Surrogate-model predictions

Compound	Functional	Remark	Result
Fm-3m Co2MnSi(110) on Fm-3m KH(110)	surrogate r2SCAN+rVV10	this method failed a lab check: work of separation	work per unit area to separate the interface into two free surfaces 1.25 J m-2
P63/mmc Ru(0001) on R-3m CdCN2(01-12)	surrogate r2SCAN+rVV10	this method failed a lab check: work of separation	work per unit area to separate the interface into two free surfaces 1.32 J m-2
P63/mmc MoTe2(0001) on P42/mnm TiO2(110)	surrogate r2SCAN+rVV10	-	work per unit area to separate the interface into two free surfaces 0.29 J m-2
I4_1md NbAs(001) on P-3m1 Sm2O2S(0001)	surrogate r2SCAN+rVV10	this method failed a lab check: work of separation	work per unit area to separate the interface into two free surfaces 2.51 J m-2
I4_1/amd Mo2N(001) on Pnnm NiSb2(101)	surrogate r2SCAN+rVV10	-	work per unit area to separate the interface into two free surfaces 1.89 J m-2
Pbcn V2C(110) on P4_2/n Nb3Si(110)	surrogate r2SCAN+rVV10	-	work per unit area to separate the interface into two free surfaces 4.6 J m-2
Fe(110)/Si-terminated Mo3Si(110) (A15 structure) interface	surrogate r2SCAN+rVV10	this method has passed no lab check, and failed one on pairs that react	reversible work per unit area to separate the interface into two free surfaces 4.16 J m-2
P4/nmm SmSF(001) on Fm-3m SrSe(100)	surrogate r2SCAN+rVV10	-	work per unit area to separate the interface into two free surfaces 0.39 J m-2
Fm-3m SnTe(110) on Immm Sr2PdO3(001)	surrogate r2SCAN+rVV10	-	work per unit area to separate the interface into two free surfaces 0.44 J m-2
P6_3/mmc Pt2B(0001) on Cmcm V2B3(010)	surrogate r2SCAN+rVV10	-	work per unit area to separate the interface into two free surfaces 4.54 J m-2
Na(110)/Sr-terminated SrHfO3(101) (orthorhombic perovskite structure) interface	surrogate r2SCAN+rVV10	this method failed a lab check: a work of adhesion's change between two substrates	reversible work per unit area to separate the interface into two free surfaces 0.54 J m-2
Pmmn CuTe(001) on F-43m GaSb(100)	surrogate r2SCAN+rVV10	this method failed a lab check: work of separation	work per unit area to separate the interface into two free surfaces 0.28 J m-2
Pm-3m NiAl(110) on I4/mcm Ta2B(211)	surrogate r2SCAN+rVV10	-	work per unit area to separate the interface into two free surfaces 4.21 J m-2
CoAl(110)/MgB2(10−11) (aluminium diboride structure) interface	surrogate r2SCAN+rVV10	this method has passed no lab check, and failed one on pairs that react	reversible work per unit area to separate the interface into two free surfaces 3.32 J m-2
P6_3/mcm Ti5Si3(10-10) on P-42_1c Pd4S(001)	surrogate r2SCAN+rVV10	-	work per unit area to separate the interface into two free surfaces 4.75 J m-2
Sr(111)/KBr(110) (rock salt structure) interface	surrogate r2SCAN+rVV10	this method failed a lab check: a work of adhesion's change between two substrates	reversible work per unit area to separate the interface into two free surfaces 0.34 J m-2
Pm-3m TbZn(100) on Pbcn CaNb2O6(010)	surrogate r2SCAN+rVV10	this method failed a lab check: work of separation	work per unit area to separate the interface into two free surfaces 2.37 J m-2
Fm-3m Ag(110) on I4mm Pb2ZrTiO6(110) [perovskite (100)]	surrogate r2SCAN+rVV10	this method failed a lab check: work of separation	work per unit area to separate the interface into two free surfaces 1 J m-2
F-43m BP(110) on F-43m CdTe(110)	surrogate r2SCAN+rVV10	-	work per unit area to separate the interface into two free surfaces 0.79 J m-2
F-43m CdSe(110) on P6_222 CrSi2(10-10)	surrogate r2SCAN+rVV10	-	work per unit area to separate the interface into two free surfaces 1.59 J m-2
Pnnm Pd2B(010) on Cmcm InBr(010)	surrogate r2SCAN+rVV10	this method failed a lab check: work of separation	work per unit area to separate the interface into two free surfaces 1.09 J m-2
P3m1 CuScS2(11-20) on Cmcm CaPtO3(011)	surrogate r2SCAN+rVV10	-	work per unit area to separate the interface into two free surfaces 1.73 J m-2
Pm-3n V3Sb(110) on F-43m BAs(110)	surrogate r2SCAN+rVV10	this method failed a lab check: work of separation	work per unit area to separate the interface into two free surfaces 4.47 J m-2
P6/mmm YSi2(10-10) on I4_1/amd Mo2N(100)	surrogate r2SCAN+rVV10	-	work per unit area to separate the interface into two free surfaces 3.38 J m-2
P6_3/mmc NbSe2(0001) on P-3m1 SrMg2Sb2(0001)	surrogate r2SCAN+rVV10	this method failed a lab check: work of separation	work per unit area to separate the interface into two free surfaces 0.67 J m-2
R-3m PtCoO2(01-12) on Fm-3m Ni(110)	surrogate r2SCAN+rVV10	-	work per unit area to separate the interface into two free surfaces 2.81 J m-2
Mg(0001)/Ga-terminated Ti2GaC(0001) (211 MAX structure) interface	surrogate r2SCAN+rVV10	this method has passed no lab check, and failed one on pairs that react	reversible work per unit area to separate the interface into two free surfaces 1.8 J m-2
P4_2/mnm RuO2(100) on Fm-3m PbS(100)	surrogate r2SCAN+rVV10	this method failed a lab check: work of separation	work per unit area to separate the interface into two free surfaces 0.58 J m-2
F-43m LiAlSi(100) on I-42d MgSiAs2(101)	surrogate r2SCAN+rVV10	-	work per unit area to separate the interface into two free surfaces 1.63 J m-2
P-3m1 MgCl2(0001) on R-3c RhF3(0001)	surrogate r2SCAN+rVV10	-	work per unit area to separate the interface into two free surfaces 0.29 J m-2
Fm-3m ScS(100) on Pbca HfO2(001)	surrogate r2SCAN+rVV10	this method failed a lab check: work of separation	work per unit area to separate the interface into two free surfaces 1.67 J m-2
Pm-3m TbMg(100) on Pna21 ZnCl2(100)	surrogate r2SCAN+rVV10	this method failed a lab check: work of separation	work per unit area to separate the interface into two free surfaces 2.15 J m-2